{"formula": "glassy germanium-arsenic-selenium (36 at.% Ge, 8 at.% As and 56 at.% Se)", "xc": "ML-r²SCAN with HSE06's shift", "remark": "a learned potential made the glass; this method failed a lab check", "estimated optical band gap (Tauc) [eV]": 1.28}